## CaBiF₅ (space group C2/c, monoclinic)
ML-r²SCAN + spin-orbit coupling results
valence spin splitting coefficient α: 0.0000 eV Å